Estimated by a model fitted to DFT

Compound  Symmetry  Case  Theory  Remark  Result
diamond-cubic germanium  -  hydrogen–antimony defect pair (HGe–SbGe)  estimated HSE  -  binding energy (positive if they attract) (between neutral defects) 1.84 eV
4H-silicon carbide  -  molybdenum–phosphorus defect pair (MoSi–PSi)  surrogate HSE  -  binding energy (positive if they attract) (Fermi level at the conduction band's bottom) 0.61 eV
monoclinic HfO2  P21/c  Be on Hf's site next to Ca on Hf's site  surrogate HSE  -  binding energy (positive if they attract) (Be_Hf(-2) + Ca_Hf(-2) → Be_Hf–Ca_Hf(-4)) -0.43 eV
baddeleyite (zirconia)  -  arsenic–gallium defect pair (AsZr–GaO)  surrogate HSE  -  binding energy (positive if they attract) (As_Zr(-1) + Ga_O(-2) → As_Zr–Ga_O(-3)) 1.17 eV
θ-alumina  -  defect pair of hafnium incorporated on the aluminum sublattice and the vanadium interstitial  ML-predicted HSE  shallow levels aren't counted  transition level below conduction band (+3/+2) 3.82 eV
wurtzite aluminum nitride  -  manganese–silicon defect pair (MnAl–SiN)  ML-HSE  -  binding energy (positive if they attract) (Mn_Al(0) + Si_N(0) → Mn_Al–Si_N(0)) 1.73 eV
zinc-blende gallium arsenide  #216  scandium–manganese defect pair (Sc(Ga)–Mnᵢ)  ML-HSE  -  binding energy (positive if they attract) (between neutral defects) 0.22 eV
tetragonal SrTiO3  I4/mcm  Al on Sr's site next to F on O's site  ML-HSE  -  binding energy (positive if they attract) (between neutral defects) -0.05 eV
alpha-quartz silica  #154  magnesium–phosphorus defect pair (MgSi–PO)  ML-estimated HSE  shallow levels aren't counted  transition level above valence band (+3/+1) 1.87 eV
HfZrO4  Pc  Re on Hf's site next to a vacancy of Zr, an ordered alloy  ML-predicted HSE  -  binding energy (positive if they attract) (Re_Hf(-2) + v_Zr(-4) → Re_Hf–v_Zr(-6)) -0.81 eV
diamond cubic silicon  -  fluorine–sodium defect pair (F(Si)–Naᵢ)  ML-predicted HSE  shallow levels aren't counted  transition level above valence band (0/-1) 1.06 eV
wurtzite gallium nitride  -  lithium–sodium defect pair (Li(Ga)–Naᵢ)  estimated HSE  -  binding energy (positive if they attract) (Li_Ga(-2) + Na_i(+1) → Li_Ga–Na_i(-1)) 1.7 eV
cubic boron arsenide  #216  magnesium–silicon defect pair (MgB–SiAs)  estimated HSE  -  binding energy (positive if they attract) (Mg_B(-1) + Si_As(-1) + h⁺ → Mg_B–Si_As(-1)) -0.12 eV
beta-gallium oxide  -  beryllium–potassium defect pair (Be(Ga)–Kᵢ)  ML-predicted HSE  -  binding energy (positive if they attract) (between neutral defects) 4.04 eV
zinc-blende aluminum arsenide  -  carbon–potassium defect pair (Cᵢ–Kᵢ)  estimated HSE  shallow levels aren't counted  transition level above valence band (+1/0) 1.07 eV
α-quartz germanium dioxide  #152  sulfur–tellurium defect pair (SO–TeO)  surrogate HSE  shallow levels aren't counted  transition level above valence band (+3/+2) 0.54 eV
C  Fd-3m  Te on C's site next to interstitial Cl  surrogate HSE  shallow levels aren't counted  transition level below conduction band (0/-1) 0.76 eV
cuprite cuprous oxide  -  lithium–lithium defect pair (Li(Cu)–Liᵢ)  surrogate HSE  -  binding energy (positive if they attract) (Li_Cu(0) + Li_i(+1) → Li_Cu–Li_i(+1)) 0.29 eV
rock-salt titanium carbide  -  iron–vacancy pair moving on the titanium sublattice  estimated r²SCAN  -  migration barrier 5.1 eV